Surrogate-model predictions

| Compound | Space group | System | Method | Eb (neutral defects, positive means attraction) [eV] |
|---|---|---|---|---|
| cubic BAs | F-43m | Ni_B-Sr_B associate | ML-predicted DFT-HSE06 | 0.61 |